Machine-learning estimates, not calculations

ML-predicted HSE06 predicts that a B atom occupying a Hf site next to Ba on the Hf site in monoclinic HfO2 has a binding energy (positive if they attract) (B_Hf(-1) + Ba_Hf(0) → B_Hf–Ba_Hf(-1)) of 2.43 eV.